{"formula": "Ti2TaO5N", "sg": "P21/c", "xc": "ML-r²SCAN", "estimated energy gap [eV]": 2.3}